Estimated by a model fitted to DFT

compound & functional & remark & result \\
\hline
P-31c Ti3O(10-10) on P42/mnm MoO2(100) & ML-estimated r²SCAN+rVV10 & - & work per unit area to separate the interface into two free surfaces 3.42 J m⁻² \\
α-W(111) on a Sc2O2S(0001) substrate & ML-estimated r²SCAN+rVV10 & this method failed a lab check: work of separation & work per unit area to separate the interface into two free surfaces 1.47 J m⁻² \\
TaIrTe4(001) on a fcc Co(111) substrate & ML-estimated r²SCAN+rVV10 & - & work per unit area to separate the interface into two free surfaces 1.43 J m⁻² \\
Cu(001)/diamond-type C(110) interface & ML-estimated r²SCAN+rVV10 & this method failed its lab check & reversible work per unit area to separate the interface into two free surfaces 3.29 J m⁻² \\
AlAs(110) on a Nd2S3(101) substrate & ML-estimated r²SCAN+rVV10 & - & work per unit area to separate the interface into two free surfaces 0.62 J m⁻² \\
Pnnm Pd2B(101) on I4/mcm Ta5Si3(101) & ML-estimated r²SCAN+rVV10 & - & work per unit area to separate the interface into two free surfaces 4.25 J m⁻² \\
FeCo(110) on a Nb3S4(10-10) substrate & ML-estimated r²SCAN+rVV10 & - & work per unit area to separate the interface into two free surfaces 2.06 J m⁻² \\
Pd(111) on a TiO2(101) [P4_2/mnm] substrate & ML-estimated r²SCAN+rVV10 & this method failed a lab check: work of separation & work per unit area to separate the interface into two free surfaces 1.38 J m⁻² \\
InPO4(011) on an AlGaN2(100) [wurtzite (11-20)] substrate & ML-estimated r²SCAN+rVV10 & - & work per unit area to separate the interface into two free surfaces 1.5 J m⁻² \\
KMgH3(110) on an YSF(10-10) substrate & ML-estimated r²SCAN+rVV10 & - & work per unit area to separate the interface into two free surfaces 0.69 J m⁻² \\
NbRh3(100) on a Sm2O2S(01-11) substrate & ML-estimated r²SCAN+rVV10 & this method failed a lab check: work of separation & work per unit area to separate the interface into two free surfaces 2.11 J m⁻² \\
NbIr(110) on a HfS3(001) substrate & ML-estimated r²SCAN+rVV10 & this method failed a lab check: work of separation & work per unit area to separate the interface into two free surfaces 2.03 J m⁻² \\
CoAl(110)/Y2Si2O7(110) interface & ML-estimated r²SCAN+rVV10 & this method failed a lab check: a work of adhesion's change between two substrates & reversible work per unit area to separate the interface into two free surfaces 1.03 J m⁻² \\
Rh2P(111) on a Mo2C(101) substrate & ML-estimated r²SCAN+rVV10 & - & work per unit area to separate the interface into two free surfaces 3.85 J m⁻² \\
Pm-3m TiRe(110) on F-43m ThNiSn(110) & ML-estimated r²SCAN+rVV10 & this method failed a lab check: work of separation & work per unit area to separate the interface into two free surfaces 3.37 J m⁻² \\
BaAg2(112) on a TbZn(100) substrate & ML-estimated r²SCAN+rVV10 & - & work per unit area to separate the interface into two free surfaces 1.89 J m⁻² \\
Nb5Ge3(110) on a PtCoO2(0001) substrate & ML-estimated r²SCAN+rVV10 & - & work per unit area to separate the interface into two free surfaces 6.45 J m⁻² \\
ZrTe(11-20) on an Er(10-10) substrate & ML-estimated r²SCAN+rVV10 & - & work per unit area to separate the interface into two free surfaces 2.01 J m⁻² \\
Pm-3m TiIr3(100) on P6/mmm AlB2(10-12) & ML-estimated r²SCAN+rVV10 & - & work per unit area to separate the interface into two free surfaces 5.19 J m⁻² \\
Cu(100) on a Fe3Al(111) substrate & ML-estimated r²SCAN+rVV10 & - & work per unit area to separate the interface into two free surfaces 3.07 J m⁻² \\
IrO2(110) on a Pb(100) substrate & ML-estimated r²SCAN+rVV10 & - & work per unit area to separate the interface into two free surfaces 1.81 J m⁻² \\
Mg(10-10) on an α-W(110) substrate & ML-estimated r²SCAN+rVV10 & - & work per unit area to separate the interface into two free surfaces 2.92 J m⁻² \\
TiAl(101)/MgAl2O4(001) interface & ML-estimated r²SCAN+rVV10 & this method failed a lab check: a work of adhesion's change between two substrates & reversible work per unit area to separate the interface into two free surfaces 0.82 J m⁻² \\
Sb2Te(0001) on a Si(110) substrate & ML-estimated r²SCAN+rVV10 & this method failed a lab check: work of separation & work per unit area to separate the interface into two free surfaces 0.98 J m⁻² \\
GaP(110) on a ZnGeN2(010) substrate & ML-estimated r²SCAN+rVV10 & - & work per unit area to separate the interface into two free surfaces 1.77 J m⁻² \\
NiSb(10-11) on a BiTi8O7(010) substrate & ML-estimated r²SCAN+rVV10 & - & work per unit area to separate the interface into two free surfaces 1.98 J m⁻² \\
VIr3(111) on an YbHg(111) substrate & ML-estimated r²SCAN+rVV10 & - & work per unit area to separate the interface into two free surfaces 2.86 J m⁻² \\
Ta2N(0001) on a Bi(0001) substrate & ML-estimated r²SCAN+rVV10 & - & work per unit area to separate the interface into two free surfaces 1.59 J m⁻² \\
Nb6C5(021) on a NbB(010) substrate & ML-estimated r²SCAN+rVV10 & - & work per unit area to separate the interface into two free surfaces 3.88 J m⁻² \\
Cr5B3(101) on a Cu2MgSiS4(010) substrate & ML-estimated r²SCAN+rVV10 & this method failed a lab check: work of separation & work per unit area to separate the interface into two free surfaces 2.18 J m⁻² \\
P-3m1 Ti2O(01-11) on P21/c Sr2B2O5(001) & ML-estimated r²SCAN+rVV10 & this method failed a lab check: work of separation & work per unit area to separate the interface into two free surfaces 1.21 J m⁻² \\
Cd2GeAs4(001) on a MgSc2S4(100) substrate & ML-estimated r²SCAN+rVV10 & - & work per unit area to separate the interface into two free surfaces 0.61 J m⁻² \\